Machine-learning estimates, not calculations

compound; method; remark; work of separation [J/m²]
MnIr (112)/Ti2AlC (0001) interface; ML-predicted r²SCAN+rVV10; -; 4.7
Pt2Si (101)/β-W (100) interface; ML-predicted r²SCAN+rVV10; -; 4.26
FeAs2 (001)/cubic ZnS (110) interface; ML-predicted r²SCAN+rVV10; -; 1.01
Ni2Si (100)/FePt (001) interface; ML-predicted r²SCAN+rVV10; -; 4.5
Pd (111)/SrGa2Te4 (010) interface; ML-predicted r²SCAN+rVV10; this method failed a lab check: work of separation; 1.1
IrSi (010)/CuSbS2 (001) interface; ML-predicted r²SCAN+rVV10; this method failed a lab check: work of separation; 1.59
SiTe2 (0001)/Nb3Sn (111) interface; ML-predicted r²SCAN+rVV10; -; 2.89
LaSe (100)/K2SnCl6 (100) interface; ML-predicted r²SCAN+rVV10; this method failed a lab check: work of separation; 0.92